| Formula | Space group | System | Theory | Remark | Result |
|---|---|---|---|---|---|
| C7H7ClN2 | P-1 | - | ML-r²SCAN+rVV10 | without LO-TO splitting | ω_max(Γ) 3261 1/cm |
| orthorhombic MgInSn₄Rh₄(0 1 0) | Pmmn | - | ML-RPBE | - | RPBE ΔE_ads(*H) -0.34 eV |
| (Dy,Te)O_x-inserted amorphous SiO₂/HfO₂ (inserted cations: 50% Dy, 50% Te) | - | - | ML-r2SCAN | a learned potential made the glass; this method failed a lab check; the HfO2 is largely crystalline | ΔV_th -0.483 V |
| hexagonal B | P6₃/mmc | V_B migration, path: the easiest | ML-r²SCAN on a learned potential's paths | - | migration barrier E_m 1.59 eV |